Calculated results with some random noise added

Within approximate HSE06, Si-site Ga with an adjacent Si vacancy in charge state -2 in SiC (4H, unpaired electrons: 3) (remark: The lowest form has the vacancy as far from the guest as the definition allows, so they may repel, and be kept together only by the definition; At the lowest form or the saddle a carrier is only weakly bound, and spreads over much of the supercell; If the spin changes on the way, to 1 unpaired electrons, the barrier in r2SCAN could be as low as 3.64 eV; If the spin changes on the way, to 1 unpaired electrons, the barrier in HSE06 could be as low as 3.52 eV) is found to have a migration barrier (within the (0 0 1) plane) of 3.51 eV.
The +3 state of interstitially diffusing Al in Si3N4 (P63/m) (β-phase) was studied in approximate r2SCAN, where its migration barrier (along [0 0 1]) equals 0.38 eV.
Within approximate r2SCAN, Hf migration by the interstitial mechanism in SnO (P4/nmm) (tetragonal, charge +2) (remark: r2SCAN's barrier changed by +0.37 eV from the smaller supercell to the larger, so it may not be converged in the cell's size; In r2SCAN a form with the displaced host atom further from the guest, or the host further rearranged, lies up to 0.5 eV below the lowest compact form) is found to have a rate-limiting migration barrier (within the (0 0 1) plane) of 2.07 eV.
Within approximate HSE06, interstitially diffusing N with charge +3 in In2O3 (Ia-3) (bixbyite) is found to have an energy barrier for diffusion (excluding formation) (in all three dimensions) of 1.58 eV.
Within approximate HSE06, Ge_int^0 in BAs (F-43m) (zinc-blende) is found to have a diffusion barrier (in all three dimensions) of 2.53 eV.
F interstitial carrying total charge -1 in GeO2 (P42/mnm) (rutile) was studied in approximate r2SCAN, where its hopping barrier for long-range diffusion (along [0 0 1]) equals 0.03 eV.
Within approximate r2SCAN, substitutional Fe on the Ga sublattice diffusing with a Ga vacancy in the -3 charge state in GaAs (zinc-blende, unpaired electrons: 5) is found to have a diffusion barrier (in all three dimensions) of 2.07 eV.
Migration of interstitial antimony in SiGe (F-43m) (ordered zinc-blende, charge -1) was studied in approximate HSE06, where its migration energy (within the (1 -1 -1) plane) equals 1.08 eV.
Diffusing Li interstitials in the +1 charge state in Ga2O3 (C2/m) (β-phase) was studied in approximate HSE06, where its long-range migration barrier (along [0 1 0]) equals 0.86 eV.